Surrogate-model predictions for known or invented materials (not simulated directly):

When sodium lithium silver selenide (Na2LiAgSe2) (space group No. 72) is calculated with ML-r2SCAN+rVV10, the valence-band separation Ev1 − Ev2 is 0.096 eV.

We ran ML-r2SCAN+rVV10 on barium aluminum telluride (Ba3Al2Te6) (space group No. 15) and found that its valence-band separation Ev1 − Ev2 is 0.067 eV.

When K7Ge3Sb2As3 (space group No. 2) is calculated with ML-r2SCAN+rVV10, the valence-band separation Ev1 − Ev2 is 0.089 eV.

When Na3Li2Ge5P3N2 (space group P-1) is calculated with ML-r2SCAN+rVV10, the valence-band separation Ev1 − Ev2 is 0.247 eV.

We ran ML-r2SCAN+rVV10 on CIn5FO4PRh (space group No. 19) and found that its valence-band separation Ev1 − Ev2 is 0.002 eV.

When FeRa3B9O18 (space group No. 176) is calculated with ML-r²SCAN, the valence-band separation Ev1 − Ev2 is 0.004 eV.

When lithium actinium tantalum nitride (LiAcTaN3) (space group No. 63) is calculated with ML-r²SCAN, the valence-band separation Ev1 − Ev2 is 0.121 eV.

When Cs5AsS4Cl2 (space group Amm2) is calculated with ML-r2SCAN+rVV10, the valence-band separation Ev1 − Ev2 is 0.008 eV.

We ran ML-r2SCAN+rVV10 on Mo2O9As2 (space group No. 14) and found that its valence-band separation Ev1 − Ev2 is 0.007 eV.

When Zn2Ge3O8 (space group No. 15) is calculated with ML-r²SCAN, the valence-band separation Ev1 − Ev2 is 0.009 eV.

We ran ML-r2SCAN+rVV10 on potassium cesium strontium chloride (KCsSrCl4) (space group No. 148) and found that its valence-band separation Ev1 − Ev2 is 0.001 eV.

We ran ML-r²SCAN on NdSmSO2 (space group I4/mmm) and found that its valence-band separation Ev1 − Ev2 is 0.007 eV.

We ran ML-r²SCAN on GaCsH5As3O12 (space group No. 9) and found that its valence-band separation Ev1 − Ev2 is 0.006 eV.

We ran ML-r²SCAN on BaSnF6 (space group R-3) and found that its valence-band separation Ev1 − Ev2 is 0.003 eV.

When cesium lithium germanide (CsLiGe2) (space group No. 14) is calculated with ML-r²SCAN, the valence-band separation Ev1 − Ev2 is 0.005 eV.

When GaTi2TaO8 (space group Pc) is calculated with ML-r²SCAN, the valence-band separation Ev1 − Ev2 is 0.067 eV.

We ran ML-r2SCAN+rVV10 on Sr2HgSe3 (space group Cc) and found that its valence-band separation Ev1 − Ev2 is 0.016 eV.

We ran ML-r2SCAN+rVV10 on C22H16S (space group No. 4) and found that its valence-band separation Ev1 − Ev2 is 0.003 eV.

When Sr3RbTe4F23 (space group No. 14) is calculated with ML-r²SCAN, the valence-band separation Ev1 − Ev2 is 0.001 eV.

When Sr2As6O11 (space group No. 2) is calculated with ML-r²SCAN, the valence-band separation Ev1 − Ev2 is 0.044 eV.

We ran ML-r²SCAN on MgSnW3O12 (space group No. 161) and found that its valence-band separation Ev1 − Ev2 is 0.002 eV.

When Li10LuAlSi4O16 (space group P-1) is calculated with ML-r²SCAN, the valence-band separation Ev1 − Ev2 is 0.010 eV.

We ran ML-r2SCAN+rVV10 on Ga4GeSiTe2 (space group I-42m) and found that its valence-band separation Ev1 − Ev2 is 0.000 eV.

We ran ML-r2SCAN+rVV10 on Se10H19NO6 (space group P1) and found that its valence-band separation Ev1 − Ev2 is 0.146 eV.